Surrogate-model predictions

compound	space group	system	theory	remark	result
theta-Al2O3	C2/m	Si on Al's site next to Si on Al's site	ML-predicted HSE06	-	binding energy (positive if they attract) (Fermi level at the conduction band's bottom) 0.24 eV
3C-carborundum	F-43m	substitutional Mg impurity at the Si site adjacent to a substitutional As impurity at the Si site	ML-estimated HSE06	shallow levels aren't counted	transition level above valence band (+1/0) 0.23 eV